1. a-SiO2/(C,Gd)Ox/a-HfO2 (C:Gd = 75:25 in the interlayer): ML-r2SCAN (remark: a learned potential made the glass; this method failed a lab check; the HfO2 is largely crystalline) threshold voltage shift -0.56 V
2. a-SiO2/(Be,La)Ox/a-HfO2 (Be:La = 75:25 in the interlayer): ML-r2SCAN (remark: a learned potential made the glass; this method failed a lab check; the HfO2 is largely crystalline) threshold voltage shift -0.17 V